amorphous (ZnO)₀.₇₆₇(WO₃)₀.₁₂₄(GeO₂)₀.₀₇₃(In₂O₃)₀.₀₃₆ / ML-r2SCAN+rVV10 (remark: a learned potential made the glass) / Young's modulus 83 GPa
niobium diboride/aluminum antimonide (001) metal-semiconductor junction / ML-DFT (r2SCAN) / interface energy per unit area 1.36 J/m2
VMnZnAl (F-43m) / ML-DFT (r2SCAN) / K_0 102 GPa
cubic NbRuSb(100)/orthorhombic cesium lead bromide (010) / ML-r2SCAN+rVV10 (remark: this method failed a lab check) / ideal work of separation (W_sep) 1.16 J/m2
Ba3Ca9Fe4O16F4 (P422), at 300 K / ML-DFT (r2SCAN) / lattice thermal conductivity without isotope scattering 2.35 W m-1 K-1
monoclinic Cs₃HBrCl (P2₁/m) / ML-r2SCAN+rVV10 / hole mass 12.4 m_0
NbO on CdS(000-1) / ML-DFT (r2SCAN) / interface energy per unit area -1.27 J/m2
cubic Cs₂AgScF₆ (Fm3̄m) / ML-DFT (r2SCAN) / K_0 49.0 GPa
ReO₃F bilayer / ML-r2SCAN+rVV10 (remark: this method failed a lab check) / work of adhesion (W_ad) 0.289 J/m2
rhombohedral K₂Nb₃SbO₁₁ (R3̄c) / ML-hybrid DFT (HSE06) / predicted band-gap energy 4.25 eV
monoclinic Rb₅FeMo₄O₁₆ (C2/c), N at the O position / ML-hybrid DFT (HSE06) (remark: further charges may be stable) / (−1/0) CTL above the VBM 2.19 eV
monoclinic Sc₅Ir₂(201̄) (C2/c) / ML-DFT (r2SCAN) / E_vac − E_F 3.28 eV
hexagonal CdSe (P6₃mc), interstitial Rh / an ML model of the study of a defect (r2SCAN, against HSE06's band edges) (remark: further charges may be stable) / defect formation energy at mid-gap under the most favorable growth conditions 2.28 eV
tetragonal Sm₂Ag₂Hg₅Au₂ (P4/mbm) / ML-r2SCAN+rVV10 / ΔE_f -0.37 eV atom⁻¹
rhodium dioxide/aluminum nitride (101̄0) metal-semiconductor junction / ML-r2SCAN with HSE06 band edges (remark: this method failed a lab check) / n-type SBH 3.80 eV
CsCl-type PrCd(100) deposited on orthorhombic molybdenum trioxide (100) / ML-r2SCAN+rVV10 with HSE06 band edges (remark: this method failed a lab check; 4f levels left out) / n-type SBH 0.12 eV